# Neural-network predictions for known or invented materials

Within ML-r2SCAN+rVV10, Ge and Sb on each other's sites in GeSb4S7 [P-3m1] (charge: 0) is found to have a swap energy ΔE_swap for two nearby atoms of 0.01 eV.